Predictions of a model fitted to DFT for possibly hypothetical materials (not first-principles results)

| crystal | symmetry | functional | Drude plasma frequency [eV] |
|---|---|---|---|
| Pt3Fe2Mn2Zr2 | Pm, no. 6 | ML-DFT (r2SCAN) | 2.54 |
| InTiHf2N | P4/mmm, no. 123 | ML-DFT (r2SCAN) | 1.78 |
| HfAlAg3SbTe5 | R-3m | ML-DFT (r2SCAN) | 2.43 |
| Ag3Mg4Ge | R-3m, no. 166 | ML-DFT (r2SCAN) | 6.69 |
| InAu6Mg | I4/mmm, no. 139 | ML-DFT (r2SCAN) | 7.48 |
| MgRhF | P21/m | ML-DFT (r2SCAN) | 4.16 |
| Ag2InTm2 | Amm2, no. 38 | ML-DFT (r2SCAN) | 3.84 |
| Ga5W | Cmmm, no. 65 | ML-DFT (r2SCAN) | 4.65 |